Predictions of a model fitted to DFT for known or invented materials (not first-principles results).

ML-DFT (r2SCAN) run on Mg2ZnTeO2 [Cmc2_1] finished: vibrational free energy (1000 K) = -283 meV/atom
ML-r²SCAN shifted to the HSE06 gap run on Mg2ZnTeS2 [Cmc2_1] finished: Abbe number = 16.4
ML-DFT (r2SCAN) run on Sr5ZnGa6S15 [Ama2] finished: electron polaron mass = 0.52 m_e
ML-DFT (r2SCAN) run on Hf6RuPt [R-3] finished: interband ε2 (1 eV) = 40.1
ML-r²SCAN+rVV10 run on amorphous Sb36Se42Te22 (remark: a learned potential made the glass) finished: mean coordination = 2.6
ML-r²SCAN+rVV10 run on Im-3m Li(100) on Fm-3m BaS(100) finished: shortest distance across = 2.40 Å
ML-DFT (r2SCAN) run on ScAg2Au6 [P2/m] finished: predicted band gap with spin-orbit coupling = 0.00 eV
ML-r²SCAN shifted to the HSE06 gap + spin-orbit coupling run on Bi2GaScS5 [Cmc2_1] finished: birefringence at long wavelengths = 0.187